Neural-network predictions for materials that may not exist

ML-r²SCAN run on RhSb/InAlP2(001) finished: interface energy = 0.78 J/m²
ML-r²SCAN run on a-GeTeSe (atomic ratio Ge:Te:Se = 23:4:73) (remark: a learned potential made the glass) finished: static dielectric constant = 8.3
ML-r2SCAN+rVV10 run on C10H14LiN5O3 (space group P-1) finished: hole mass = 11.2 m_e
ML-r2SCAN, quasi-harmonic to first order run on NbMo3Pt2C2 (space group C2/m) finished: mean linear thermal expansion at 300 K by r2SCAN = 6.8 10⁻⁶/K
ML-r2SCAN+rVV10 run on amorphous Si43Al36La21 oxide (remark: a learned potential made the glass) finished: density = 3.56 g/cm³
ML-r²SCAN run on Cd (space group Fd-3m), dilute Al solute finished: heat of solution from its element = 0.44 eV
ML-r2SCAN+rVV10 run on LiCd2AlS4 (space group I-42m), (101) surface finished: ionization potential = 6.29 eV
ML-r²SCAN run on Yb3NiBiPbO5 (space group P2/c) finished: shear modulus = 34.8 GPa
ML-r²SCAN run on MgNb4Co9Rh9W (space group I-43m) finished: estimated band gap = 0.00 eV
an ML model of a dielectric-dependent hybrid+SOC run on LaAl0.75Y0.25O3/Sr0.5Pb0.5SnO3 on Ba0.5Sr0.5Sn0.25Ge0.75O3(001) (remark: this method failed a lab check) finished: electron barrier from the first layer into the second = -2.43 eV
ML-r²SCAN run on MgPdNiAu (space group Pmmm) finished: bulk modulus = 141 GPa
ML-r²SCAN run on Ra2Mg16In (space group R3m) finished: formation energy = -0.06 eV per atom
ML-r2SCAN+U run on Cd2FeO3 (space group P-3m1) (remark: without LO-TO splitting) finished: highest zone-center phonon frequency = 501 cm⁻¹
ML-r²SCAN run on Co3Sn2S2 (space group R-3m), (0001) surface finished: work function = 4.82 eV
ML-r2SCAN+rVV10 run on Fe(110) on top of Mg-ended MgB2(0001) (aluminium diboride type) (remark: this method failed a lab check) finished: work of separation = 3.18 J/m²
ML-GGA-PBEsol run on MnFe3 (space group I4/mmm) finished: resistivity at 300 K = 22.9 μΩ cm
ML-r²SCAN run on SrAl2Ge2 (space group P-3m1), (10-10)-oriented surface finished: work function = 2.33 eV
ML-r2SCAN, quasi-harmonic to first order run on Nd2BeC2 (space group I4/mmm) finished: mean linear thermal expansion at 300 K by r2SCAN = 7.4 10⁻⁶/K
ML-HSE06+SOC run on GaAs0.875P0.125/InAs0.375P0.625 on InP(001) (remark: this method failed a lab check) finished: hole barrier from the first layer into the second = 0.34 eV
ML-r2SCAN+rVV10 run on amorphous Si59Ca25B12Sc4 oxynitride with 40% N (remark: a learned potential made the glass) finished: Young's modulus = 102 GPa
ML-HSE run on Zn3CuO4 (space group R-3m) finished: estimated band gap = 2.41 eV
ML-r2SCAN with HSE06 band edges run on VNi2Ga/4H-SiC(000-1) (remark: this method failed a lab check) finished: electron barrier = 1.27 eV
ML-HSE06+SOC run on junction between In0.125Al0.4375Ga0.4375As and InP (substrate: GaAs0.1875P0.8125(110)) (remark: this method failed a lab check) finished: electron barrier from the first layer into the second = -0.34 eV
ML-r²SCAN run on Ir4Pt5As4 (space group R3m) finished: plasma frequency = 4.03 eV
ML-r²SCAN run on Hf4SiAs (space group P4/mcc), (3 1 0)-oriented surface finished: work function = 3.85 eV
ML-r2SCAN+rVV10 with HSE06 band edges run on Ce(111) on top of Ti-ended PbTiO3(100) (tetragonal perovskite type) finished: electron barrier = 0.28 eV
ML-r²SCAN run on MgCr6Sn (space group I4/mmm) finished: estimated band gap = 0.00 eV
ML-r²SCAN run on Ba3Al3Bi3N2 (space group C2/c), for T = 300 K finished: isotopically pure lattice thermal conductivity = 1.44 W/(m K)
ML-r2SCAN+rVV10 with HSE06 band edges run on P63/mcm Y5Si3(0001) on F-43m InAs(111)A (remark: this method failed a lab check) finished: electron barrier = -0.34 eV
ML-r²SCAN run on Y2S3 (space group C2/m), (1 3 1)-oriented surface finished: adsorption energy of H by r2SCAN = 1.00 eV
ML-r2SCAN+rVV10 run on Rb2PtSeS (space group Imm2), for T = 300 K finished: isotopically pure lattice thermal conductivity = 2.87 W/(m K)
ML-r2SCAN with HSE06's shift run on a-GeSbTe (atomic ratio Ge:Sb:Te = 34:39:27) (remark: a learned potential made the glass; this method failed a lab check) finished: estimated Tauc gap = 0.27 eV